Machine-learning estimates, not calculations

Q: What does ML-estimated HSE06 give for Fe_int with charge +2 in HfO2 (space group P21/c) (monoclinic)?
A: The migration barrier is 3.43 eV.

Task: estimate the ML-estimated r2SCAN result for Sn atom at an interstitial site with charge +4 in ZrO2 (space group P42/nmc) (tetragonal).
Answer: migration barrier 2.28 eV

Task: estimate the surrogate HSE06 result for the Cr_i-H_i complex in zinc-blende SiC (remark: shallow levels aren't counted).
Answer: transition level above valence band (+2/+1) 1.02 eV